Approximate values from a learned model (not calculations).

[an ML model of a learned potential] Si0.55Y0.32Ta0.13O1.905 glass: density = 3.96 g/cm³
[an ML model of a learned potential] Ga0.24La0.16As0.28Se0.32 glass: density = 5.10 g/cm³